formula	space group	functional	intrinsic resistivity at 300 K [μΩ-cm]
Ba3Sr3Ga4	No. 38	ML-r2SCAN	177
Fr3Rb3Ir7Pt7	I41md	ML-r2SCAN	53
In3Co7Ir3Pt3	No. 221	ML-PBEsol+SOC	28
Mg3Pt5B	No. 21	ML-r2SCAN	13
Ba6SnN2	No. 15	ML-r2SCAN	173
NiPtTe2	No. 123	ML-r2SCAN	21
MgBi	No. 123	ML-r2SCAN	16
Hf2Si (dihafnium silicide)	No. 140	ML-PBEsol+SOC	23
Fe2Al5Ge3	No. 166	ML-PBEsol+SOC	74
NiAu2Zn	No. 99	ML-PBEsol+SOC	7
Sc2FeIn	P4/mmm	ML-r2SCAN	23
HfCo4Au	No. 216	ML-r2SCAN	31
Zr3Sc9Co3Sn4C	No. 164	ML-r2SCAN	115
Nb3In6Te4As2	No. 8	ML-r2SCAN	154
Ga2Ti5Ni3	No. 166	ML-r2SCAN	138
Sc4Se3S	No. 65	ML-r2SCAN	58
YZn2B2C	No. 139	ML-r2SCAN	21
V12CrGe3	No. 47	ML-r2SCAN	121
Y4Zn4Cu6P5	No. 6	ML-r2SCAN	39
HfGeSe	No. 129	ML-PBEsol+SOC	21
Ni7MnS16	No. 148	ML-r2SCAN	70
Ba2IrPdGe	No. 129	ML-r2SCAN	61
La3N4	I-43d	ML-r2SCAN	239
Ta3Se4	No. 176	ML-PBEsol	253
ZrRh5Zn2	No. 139	ML-PBEsol	22
Nb3Cr3C	Fd-3m	ML-r2SCAN	103
Tm15Sc5Ge9Pt3	No. 187	ML-r2SCAN	162
ErOs2Ti2	No. 139	ML-r2SCAN	27
Y2Sc3Se5	No. 166	ML-r2SCAN	59
NbCuB	No. 63	ML-r2SCAN	16
TiMo3Ga2C2	No. 156	ML-r2SCAN	39
Ni2Be2Ge	P3m1	ML-r2SCAN	12